Estimates for ideal, clean interfaces

When PaIr3(100)/TaMoN(001) is calculated with ML-predicted r2SCAN+rVV10, the ideal work of separation is 2.81 J m-2.
When ThP(100)/ZnSiAs2(101) is calculated with ML-predicted r2SCAN+rVV10 (remark: this method failed a lab check: work of separation), the ideal work of separation is 0.82 J m-2.
We ran ML-predicted r2SCAN+rVV10 on P4/nmm LaSF(001) on P-4m2 Si3Ge(110) [diamond structure (100)] and found that its ideal work of separation is 0.99 J m-2.
When VP(10-10)/TbHg(110) is calculated with ML-predicted r2SCAN+rVV10, the ideal work of separation is 2.32 J m-2.
We ran ML-predicted r2SCAN+rVV10 on Pm-3n Mo3Ga(110) on R-3m BaTiF6(10-10) (remark: this method failed a lab check: work of separation) and found that its ideal work of separation is 0.76 J m-2.
When SrRuO3(100)/CuInS2(110) is calculated with ML-predicted r2SCAN+rVV10 (remark: this method failed a lab check: work of separation), the ideal work of separation is 1.29 J m-2.
We ran ML-predicted r2SCAN+rVV10 on Nb(110)/hexagonal La(0001) and found that its ideal work of separation is 2.71 J m-2.
When I4/mmm WSi2(001) on Cmc21 Si2N2O(110) is calculated with ML-predicted r2SCAN+rVV10 (remark: this method failed a lab check: work of separation), the ideal work of separation is 2.15 J m-2.
We ran ML-predicted r2SCAN+rVV10 on Pd(001) on Ta2Si(112) (CuAl2 structure) (remark: this method has passed no lab check, and failed one on pairs that react) and found that its ideal work of separation is 4.55 J m-2.
We ran ML-predicted r2SCAN+rVV10 on Pt(110)/MnPt(110) and found that its ideal work of separation is 4.39 J m-2.
We ran ML-predicted r2SCAN+rVV10 on Im-3m Mo(111) on Pm-3m ScPt3(100) and found that its ideal work of separation is 4.46 J m-2.
We ran ML-predicted r2SCAN+rVV10 on a Mg(0001) coating on Ta2C(01−12) (remark: this method has passed no lab check, and failed one on pairs that react) and found that its ideal work of separation is 2.57 J m-2.